# Predictions of a model fitted to DFT for materials that may not exist

Bi2Te3 (C2/m) was studied in ML-r2SCAN+rVV10, where its highest phonon frequency equals 148 cm-1. As1 In3 O18 Sb2 Sr6 (C2/c) was studied in ML-DFT (r2SCAN), where its highest phonon frequency equals 796 cm-1.